Machine-learning estimates, not calculations

According to surrogate HSE06 hybrid DFT, an Ag_Hf-Te_O pair in monoclinic hafnium dioxide (remark: shallow levels aren't counted) has a transition level ε(-/3-) measured from the VBM of 2.9 eV.

According to ML-predicted HSE06 hybrid DFT, a Si_N-F_i pair in wurtzite gallium(III) nitride (remark: shallow levels aren't counted) has a transition level ε(5+/4+) measured from the VBM of 0.05 eV.

According to estimated HSE06 hybrid DFT, a P_B-S_N pair in boron nitride (F-43m) (remark: shallow levels aren't counted) has a transition level ε(+/-) measured from the VBM of 4.65 eV.

At the estimated HSE06 hybrid DFT level, a C_Si-Pd_Ge pair in zincblende Si0.5Ge0.5 (atomically ordered alloy) (remark: shallow levels aren't counted) shows a transition level ε(+/0) measured from the VBM of 0.03 eV.

At the surrogate HSE06 hybrid DFT level, a Li_Ga-Va_Ga pair in zincblende gallium(III) arsenide (F-43m) (remark: shallow levels aren't counted) shows a transition level ε(2-/3-) measured from the VBM of 0.84 eV.

According to ML-predicted HSE06 hybrid DFT, a Cd_Ca-Cl_i pair in α-calcium fluoride (remark: shallow levels aren't counted) has a transition level ε(-/3-) measured from the VBM of 8.85 eV.

At the ML-predicted HSE06 hybrid DFT level, a S_O-C_i pair in corundum (aluminium oxide) (remark: shallow levels aren't counted) shows a transition level ε(0/-) measured from the VBM of 5.37 eV.

According to estimated HSE06 hybrid DFT, Mn on In's site next to a vacancy of In in InGaZnO4 (P2/m) (an ordered alloy) (remark: shallow levels aren't counted) has a transition level ε(2+/+) measured from the VBM of 0.21 eV.

According to ML-HSE06 hybrid DFT, an As_W-S_Se pair in 2H-tungsten diselenide (remark: shallow levels aren't counted) has a transition level ε(+/0) measured from the VBM of 0.02 eV.

At the ML-predicted HSE06 hybrid DFT level, an Al_C-Pt_C pair in diamond (carbon) (remark: shallow levels aren't counted) shows a transition level ε(0/-) measured from the VBM of 2.9 eV.

According to ML-estimated HSE06 hybrid DFT, a Sc_W-Ta_W pair in 2H-tungsten disulphide (remark: shallow levels aren't counted) has a transition level ε(2-/3-) measured from the VBM of 1.11 eV.

At the estimated HSE06 hybrid DFT level, Ba on Zr's site next to Ge on Zr's site in monoclinic ZrO2 (P21/c) (remark: shallow levels aren't counted) shows a transition level ε(2-/4-) measured from the VBM of 4.3 eV.

According to ML-predicted HSE06 hybrid DFT, a C_Si-C_Si pair in β-silicon nitride (remark: shallow levels aren't counted) has a transition level ε(-/2-) measured from the VBM of 3.8 eV.

According to ML-HSE06 hybrid DFT, an As_O-Mg_Hf pair in ordered Hf0.5Zr0.5O2 (Pc) (atomically ordered alloy) (remark: shallow levels aren't counted) has a transition level ε(5+/3+) measured from the VBM of 1.27 eV.

At the ML-HSE06 hybrid DFT level, Sb on Al's site next to Y on Al's site in wurtzite AlN (P63mc) (remark: shallow levels aren't counted) shows a transition level ε(-/2-) measured from the VBM of 5.29 eV.

At the ML-predicted HSE06 hybrid DFT level, a Zn_Ce-Li_i pair in ceria (cerium(IV) oxide) (remark: shallow levels aren't counted) shows a transition level ε(0/-) measured from the VBM of 0.98 eV.

According to estimated HSE06 hybrid DFT, a Ga_C-Ti_Si pair in 4H-silicon carbide (P6_3mc) (remark: shallow levels aren't counted) has a transition level ε(0/-) measured from the VBM of 1.4 eV.

According to surrogate HSE06 hybrid DFT, interstitial Cr next to interstitial N in 2H-MoS2 (P63/mmc) (remark: shallow levels aren't counted) has a transition level ε(+/0) measured from the VBM of 1.26 eV.

At the ML-estimated HSE06 hybrid DFT level, boron on the zinc site paired with interstitial oxygen in zinc-blende ZnS (remark: shallow levels aren't counted) shows a transition level ε(+/-) measured from the VBM of 1.55 eV.

At the ML-HSE06 hybrid DFT level, a Ga_P-Sn_In pair in zincblende indium(III) phosphide (F-43m) (remark: shallow levels aren't counted) shows a transition level ε(0/-) measured from the VBM of 0.81 eV.

At the surrogate HSE06 hybrid DFT level, a Ga_O-P_O pair in periclase (magnesia) (remark: shallow levels aren't counted) shows a transition level ε(8+/6+) measured from the VBM of 0.08 eV.

At the ML-HSE06 hybrid DFT level, a Ge_Sr-In_Ti pair in antiferrodistortive strontium titanium oxide (remark: shallow levels aren't counted) shows a transition level ε(+/-) measured from the VBM of 2.34 eV.

According to surrogate HSE06 hybrid DFT, a C_O-Ti_Y pair in cubic yttrium(III) oxide (Ia-3) (remark: shallow levels aren't counted) has a transition level ε(2+/+) measured from the VBM of 3 eV.

According to ML-predicted HSE06 hybrid DFT, a Ga_O-Mo_Ga pair in β-gallia (C2/m) (remark: shallow levels aren't counted) has a transition level ε(3+/2+) measured from the VBM of 1.9 eV.